Machine-learning estimates, not calculations

3C-SiC, Ag on C's site next to Pd on C's site by ML-estimated HSE06 (remark: shallow levels aren't counted) → depth of the +3/+2 level below the CBM 2.2 eV
rhombohedral LaAlO3 [R-3c], one W atom in place of a host La atom and the C_La substitutional defect side by side by surrogate HSE06 (remark: shallow levels aren't counted) → CBM-referenced depth of ε(-4/-5) 0.11 eV
monoclinic ZrO2, Ga in place of one Zr atom paired with a Na_Zr substitution by ML-predicted HSE06 (remark: shallow levels aren't counted) → energy of the -1/-2 transition below the conduction band bottom 4.08 eV
α-quartz SiO2 [P3221], C atom occupying an O site paired with Re substituting for Si by ML-HSE06 (remark: shallow levels aren't counted) → 0/-1 level below the conduction band minimum 2.41 eV
alpha-GaN, C_N-W_Ga complex by ML-estimated HSE06 (remark: shallow levels aren't counted) → transition level below conduction band (+2/+1) 1.3 eV
diamond cubic Si, interstitial Cu next to interstitial Si by ML-predicted HSE06 (remark: shallow levels aren't counted) → depth of the 0/-1 level below the CBM 0.19 eV
monoclinic HfO2 [P21/c], Ca on the Hf sublattice paired with the Na-on-Hf substitution at nearest-neighbour distance by estimated HSE06 (remark: shallow levels aren't counted) → charge transition level (0/-1) below the conduction band minimum 4.81 eV
β-Ga2O3, O vacancy next to Nb on the Ga sublattice by ML-estimated HSE06 (remark: shallow levels aren't counted) → depth of the +4/+2 level below the CBM 1.99 eV
θ-Al2O3 [C2/m], Ga occupying one O site and the C interstitial side by side by estimated HSE06 (remark: shallow levels aren't counted) → ε(+6/+5) measured down from the conduction band edge 6.07 eV
InGaZnO4 [P2/m], one Cr atom in an interstitial position as a nearest neighbour of La substituting for Zn, an ordered alloy by estimated HSE06 (remark: shallow levels aren't counted) → energy of the +3/+2 transition below the conduction band bottom 1.42 eV
B4 ZnO, Ge-on-Zn substitution with interstitial C as its nearest neighbour by estimated HSE06 (remark: shallow levels aren't counted) → transition level below conduction band (+4/+3) 2.34 eV
cubic Y2O3, O at an interstitial site next to an extra Ni atom between lattice sites by estimated HSE06 (remark: shallow levels aren't counted) → E_C − ε(+2/+1) 4.41 eV